Estimates, from a fitted model

For each compound: ML-estimated a-axis lattice constant [Å]; ML-estimated volume per atom [Å³]; ML-estimated bulk modulus B [gigapascals]
Au₃Ba₅ [#140]: 9.72 38.2 24.2
SmPbAu [#186]: 5.040 25.0 78
Na₀.₉₄Li₀.₀₆ [#229]: 6.274 38.1 6.9
Fe₀.₉₈Ni₀.₀₂Se [#129]: 3.773 19.56 30.2
Pb₆NiLi [#204]: 8.13 25.6 44.1
Co₂Si₂Pt [#139]: 4.034 12.40 216
CrHo₃N [#221]: 5.559 20.7 91
Ca₂GeF₆ [#164]: 5.167 14.01 60
PbCr₃ [#223]: 5.317 15.03 110
Nb₂SB₀.₁₉C₀.₈₁ [#194]: 3.406 13.86 200
Nb₂Fe₀.₀₉Co₃.₉₁O₉ [#165]: 5.169 10.87 161
Mg2CrGe5Al2 [P4/mbm]: 7.06 17.82 78
BiCdAs [#216]: 8.36 28.0 39.4
Al₀.₉Mg₀.₀₂₄In₀.₀₀₆Zn₀.₀₇ [#225]: 9.13 17.09 74
Er10RuSi3 [P63/mmc]: 9.33 24.9 66
Sr₀.₉₈₅Ba₀.₀₀₆₈Pb₀.₀₀₀₂VO₂.₉₁ [#221]: 3.792 11.35 185
Ni₃V₂As [#227]: 7.98 12.33 190
Mo₆Al₂Se₆ [#176]: 9.07 20.6 44.0
MgTaSr₃NbO₉ [#156]: 5.324 12.85 143
MgPt2In [Fm-3m]: 5.890 16.33 156
Ru₂Si₂Yb [#139]: 4.112 16.16 151
BaBi₂Nb₂O₉ [#139]: 4.033 13.91 104
MoSm₃O₆F₃ [#176]: 7.92 13.17 122
Ta₀.₆V₀.₄C₀.₈₇₆ [#225]: 3.893 10.74 302